Values estimated by a neural network for materials that may not exist

Formula; Symmetry; Functional; abs. cross section per particle volume (small sphere in water, 400–700 nm) [μm²/μm³]
Sc₂Pt₂Sn; P4/mbm; ML-DFT-r2SCAN; 15.8
La₂MgAl₂B₁₂Pd₂₆; Pmm2; ML-DFT-r2SCAN; 17.9
Sr2MnAu6Ge; C2/m; ML-DFT-r2SCAN; 23.9
MgTaPd₄; C2/m; ML-DFT-r2SCAN; 13.3
Ca₄Zn₂₄InGa₃; P-1; ML-DFT-r2SCAN; 9.4
ZrIrIn; Pnma; ML-DFT-r2SCAN; 12.5
Ta₄AuC₂; Cmcm; ML-DFT-r2SCAN; 14.1
CaPtAu2; Immm; ML-DFT-r2SCAN; 19.1
BaMgPSi₂; I-4m2; ML-DFT-r2SCAN; 11.0
Mg2Sc2Zn9Ga2Cu9; P4/mmm; ML-DFT-r2SCAN; 16.2
AgPd₅; C2/m; ML-DFT-r2SCAN; 17.6
Zn₄Rh₃Ir; I4/mmm; ML-DFT-r2SCAN; 20.2
Tb₂CuSi; P2₁/m; ML-DFT-r2SCAN; 20.9
Ca5Fe4Ga; Pmma; ML-DFT-r2SCAN; 26.5
La₂MnPt₃In₂; P3m1; ML-DFT-r2SCAN; 19.7
YMgIr2Si2; Cmmm; ML-DFT-r2SCAN; 18.2